ZrTl2I2Cl4 [C2/m] was studied in ML-r2SCAN+rVV10, where its c-axis hole mass mh,c equals 1.10 mₑ.